A fitted model's guesses for possibly hypothetical materials (not simulated directly):

## Sn$_{3}$HfO$_{8}$ (P$\bar{1}$), (001) facet, from the bulk band edges
ML-DFT-HSE06 results
ionization potential: 8.41 eV

## amorphous B$_{0.8}$La$_{0.2}$O$_{1.5}$/4H-SiC stack
ML-r²SCAN with hybrid band edges results
remark: a learned potential made the glass; this method failed a lab check
electron barrier: 2.61 eV

## RbScSe$_{2}$O$_{6}$ (R$\bar{3}$m)
ML-HSE06 with spin-orbit coupling where it matters, over all directions results
mean electron mass: 1.67 electron masses

## Ge$_{20}$H$_{10}$La$_{2}$O$_{18}$ (P$\bar{1}$)
ML-r²SCAN+rVV10 results
shear modulus: 14.8 GPa

## bilayer Td-NTe2
ML-r²SCAN+rVV10 results
remark: this method failed a lab check
work of separation: 0.328 J/m²

## ordered Rb$_{0.25}$K$_{0.75}$Tl$_{3}$SiO$_{4}$ (I4/m)
ML-DFT-HSE06 results
electronic permittivity: 4.38

## Ag2CaAsSe4 (Pmm2)
ML-DFT-r2SCAN results
plasma frequency: 2.66 eV

## single-layer MoSe$_{2}$ on a VSe$_{2}$ electrode
ML-r²SCAN+rVV10 results
unrelaxed work of separation: 0.32 J/m²

## PtCoO$_{2}$–CdZnTe$_{2}$(001) interface
ML-r²SCAN with HSE06 band edges results
remark: this method failed a lab check
electron barrier: 1.01 eV

## Cu$_{4}$Zn$_{5}$Sb$_{4}$ (I4/m), neutral missing Zn atom (VZn), Zn-rich
ML-DFT-r2SCAN results
defect formation energy: -0.20 eV

## Cu9Se2S5 (Cmmm)
ML-DFT-r2SCAN results
estimated band gap: 0.00 eV

## SrRuO$_{3}$(010)/zinc-blende BN(110) interface
ML-r²SCAN+rVV10 with HSE06 band edges results
remark: this method failed a lab check
electron barrier: 3.56 eV

## single-layer WS$_{2}$ on an IrTe$_{2}$ electrode
ML-r²SCAN+rVV10 results
unrelaxed work of separation: 0.30 J/m²

## molybdenum triselenide (P$\bar{1}$)
ML-DFT-HSE06 results
estimated band gap: 1.25 eV

## Zn2Sn3O8 (Cmc21), Li on Zn's site, in the growth that favours it most
ML-r²SCAN with HSE06 band edges results
remark: further charges may be stable
formation energy with Fermi level in mid gap: 1.38 eV

## IrZn on amorphous HfO2 with 7 O/nm² between them
ML-DFT-r2SCAN results
remark: a learned potential made the glass
unrelaxed work of separation: 2.97 J/m²

## In$_{2}$Au$_{2}$Ag (Pmmn), neutral missing Au atom (VAu), Au-rich
ML-DFT-r2SCAN results
defect formation energy: 0.66 eV

## amorphous Sb18Ge22S60
ML-r²SCAN+rVV10 results
remark: a learned potential made the glass
Young's modulus: 20.0 GPa

## Co$_{3}$In$_{3}$Cr$_{6}$CN$_{2}$ (P31m)
ML-DFT-r2SCAN results
shear modulus: 80 GPa

## NbScCa$_{2}$Ge$_{2}$O$_{10}$ (P$\bar{1}$)
ML-PBE0 results
remark: without LO-TO splitting
top optical phonon: 884 cm⁻¹

## ordered Mg$_{0.5}$Zn$_{0.5}$Po (I$\bar{4}$2d), Po self-interstitial ($\mathrm{Po_{i}}$), in the growth that favours it most
ML-r²SCAN with HSE06 band edges results
remark: further charges may be stable
formation energy with Fermi level in mid gap: 1.88 eV

## YZr2Rh3 (P4/mmm)
ML-DFT-r2SCAN results
plasma frequency: 4.87 eV

## In$_{2}$Zn$_{3}$N$_{4}$ (P3m1), (10$\bar{1}$1) facet
ML-DFT-r2SCAN results
surface energy: 1.13 J/m²

## SbBr$_{2}$Cl$_{6}$F$_{3}$ (P$\bar{1}$)
ML-r²SCAN+rVV10 results
bulk modulus: 12.1 GPa